# Machine-learning estimates for materials that may not exist

Br1 Cl1 F14 Mn3 Zr3 in C2, monoclinic / ML-r2SCAN+rVV10 / electron DOS mass mde 10.4 m_e
Na4CdRhO6 in C2 / ML-r2SCAN+U / electron DOS mass mde 7.3 m_e
Ga4O3F5 in Pc / ML-r2SCAN+U / electron DOS mass mde 0.47 m_e
K6FBr5 in C2/m / ML-r2SCAN+rVV10 / electron DOS mass mde 0.40 m_e
Al4 Bi8 Br1 Cl16 F3 O8 in Immm, orthorhombic / ML-r2SCAN+rVV10 / electron DOS mass mde 0.91 m_e
RbYTe2 in P63/mmc / ML-r2SCAN+rVV10 / electron DOS mass mde 1.42 m_e
Co1 In2 O6 Si1 in R3, rhombohedral / ML-r2SCAN+U / electron DOS mass mde 0.30 m_e
Ba2 O2 S3 Sb2 in C2/m, monoclinic / ML-r2SCAN+rVV10 / electron DOS mass mde 1.29 m_e